Machine-learning estimates, not calculations

ML-HSE06 gives Sb migration by the interstitial mechanism in ZrO2 (space group P42/nmc) (tetragonal, charge +1) a migration barrier of 1.28 eV. estimated r2SCAN predicts that Zn_int in charge state 0 in Al2O3 (space group R-3c) (corundum) has an activation energy for migration of 1.32 eV.